Note: every value here is a machine-learned estimate of the named method's result; none was calculated or measured. Some random noise has been added.

For a system consisting of Pd(001) in contact with HfO2(111) (baddeleyite structure) across an interface containing Si at a coverage of 0.42 ML (remark: this method failed a lab check: a work of adhesion's change between two substrates), the estimated r2SCAN+rVV10 interfacial work of separation is 0.7 J/m².
In the estimated r2SCAN+rVV10 description of a layer of CuPd(110) on a substrate of ZnGa2O4(001) (spinel structure) with N at an areal density of 2.9 nm^-2 sandwiched between them (remark: this method failed a lab check: a work of adhesion's change between two substrates), the relaxed interfacial work of separation is 1.24 J/m2.
In the case of zinc-blende ZnS containing the S monovacancy and the C_i defect as nearest neighbours, the complex binding energy (sum of the two neutral formation energies minus that of the neutral pair) from estimated HSE06 is 4.41 eV.
When the interface between Ru(0001) and CrB-type TaB(111) containing Ti impurities at 9.8e14 cm⁻² (remark: this method has passed no lab check, and failed one on pairs that react) is treated with estimated r2SCAN+rVV10, the relaxed separation work is 5.3 J/m2.
Applied to a single Cu interstitial located at the Ge(111)/TaGe2 boundary (remark: an idealized interface), estimated r2SCAN gives the interface segregation energy (lowest-energy interface site minus semiconductor bulk site) as -1.35 eV.
Our estimated HSE06 estimate of the pair binding energy (neutral charge states, negative if unbound) for Sr on the Ge sublattice immediately neighbouring a single Pd interstitial in rutile GeO2 is about 5.30 eV.
We consider an extra Cu atom between lattice sites at the plane of contact between Ta2AlC and Si(001) (remark: an idealized interface), for which the estimated r2SCAN interface segregation energy (referenced to the dopant inside the semiconductor, negative if the best interface site attracts it) is -2.00 eV.
Applied to germanium containing interstitial Cu attached to a vacancy whose nearest neighbours include three Ga, estimated HSE06 gives the neutral-interstitial binding energy as 2.9 eV.
In this work, the association energy (energy released on pairing, with all species neutral) for interstitial Li adjacent to the F_Ge substitutional defect in SiGe, ordered as zinc blende (the real alloy is random) at the estimated HSE06 level is 1.8 eV.
The pair stabilization energy (energy saved by combining two neutral defects into a neutral complex) obtained with estimated HSE06 for one La atom in place of a host Ge atom in the first coordination shell of the B_Si substitutional defect in SiGe is about 0.5 eV.
Note that the estimated HSE06 neutral-state binding energy for the Mn-on-Ti substitution adjacent to Ca on the Ti sublattice in rutile TiO2 is 0.7 eV.
The estimated r2SCAN+rVV10 prediction for the relaxed adhesion energy (work per area to split the interface, minimized over which surface keeps the impurity) of an overlayer of Co(0001) on tetragonal zirconia-type HfO2(001) with Cl impurities at 3.1e14 cm⁻² at the buried interface (remark: this method failed a lab check: a work of adhesion's change between two substrates) is 0.24 J/m2.
Checked the estimated HSE06 binding energy (separated minus paired, all defects neutral) for CeO2 containing Cl on the O sublattice and one Ca atom in place of a host Ce atom as nearest neighbours and got 3.43 eV.
The estimated r2SCAN+rVV10 result for the relaxed work of separation (cost per unit area of detaching the film, with the impurity on the more favourable face) of an overlayer of Ag(111) on orthorhombic perovskite-type LaInO3(010) with an amount of N equivalent to 1/3 ML at the buried interface (remark: this method failed a lab check: a work of adhesion's change between two substrates) is about 1.02 J/m2.
At the estimated HSE06 level, the binding energy of the added interstitial for an extra Cl atom between lattice sites trapped by the vacancy-dopant cluster Zn4V in Ge (remark: all defects neutral) is 5.4 eV.
Evaluating the relaxed work of adhesion for B-ended CuAl2-type Ta2B(001) covered first with C at an areal density of 13.5 nm^-2 and then with Nb(110) (remark: this method has passed no lab check, and failed one on pairs that react) with estimated r2SCAN+rVV10 gives 3.8 J/m2.
